All results below come from a machine-learned surrogate that estimates what the named method would give; none is a calculation or measurement. Some random noise has been added.

Checked the ML-HSE06 binding energy Eb for neutral defects (energy cost of separating the pair) for Hf on Ge's site next to interstitial Al in diamond-cubic Ge (Fd-3m) and got 2.9 eV.
What does ML-HSE06 give for the binding energy (positive if they attract) (between neutral defects) of a defect pair of H on the Ge site and Hf on the Ge site in zinc-blende Si₀.₅Ge₀.₅ (F4̄3m, #216, alloy in an ordered configuration)? 2.10 eV.
In the ML-HSE06 description of diamond cubic Si (Fd3̄m, no. 227) containing an interstitial zirconium atom attached to a dopant-vacancy complex of composition In2V, the neutral-interstitial binding energy is about 2.17 eV.
For a monovacancy with one Sb and one C substituted in its first shell in Si, the ML-HSE06 cluster binding energy (isolated neutral vacancy and dopants minus the neutral cluster) is about 1.87 eV.
Modelling diamond cubic Si (Fd-3m) containing the Hf_i defect attached to the vacancy-centred Mg2V cluster with ML-HSE06, one finds that the trap binding energy (last interstitial only, all species neutral, positive if trapped) is 2.51 eV.
For reference, the ML-HSE06 binding energy (positive if they attract) (between neutral defects) for a pair made of La at a substitutional site and a Hf interstitial in Ge is 2.2 eV.
